- Au(111) contact to ZrS3 monolayer: ML-r²SCAN+rVV10 with HSE06 band edges (remark: this method failed a lab check) n-type Schottky barrier height 0.16 eV
- TaSe2 contact to WSi2N4 monolayer: ML-r²SCAN+rVV10 with HSE06 band edges (remark: this method failed a lab check) n-type Schottky barrier height 2.33 eV
- In(101) contact to GaTe monolayer: ML-r²SCAN+rVV10 with HSE06 band edges (remark: this method failed a lab check) n-type Schottky barrier height 0.41 eV
- Ag(100) contact to WSe2 monolayer: ML-r²SCAN+rVV10 with HSE06 band edges (remark: this method failed a lab check) n-type Schottky barrier height 0.59 eV